{"formula": "AuGa on GaAs(110)", "xc": "ML-r2SCAN with HSE06 band edges", "remark": "this method failed a lab check", "Schottky barrier Φ_n [eV]": 0.84}
{"formula": "ML GaTe contacted by Ti₂CCl₂", "xc": "ML-r2SCAN+rVV10 with HSE06 band edges", "remark": "this method failed a lab check", "Schottky barrier Φ_n [eV]": 1.13}
{"formula": "La₂As₄O₉", "sg": "P1̄", "case": "v_O", "xc": "ML-r2SCAN with HSE06 band edges", "remark": "further charges may be stable", "(-/0) acceptor level above the valence band [eV]": 3.49}
{"formula": "CaCdGeS₄", "sg": "Ama2", "xc": "ML-HSE", "predicted electronic band gap [eV]": 3.33}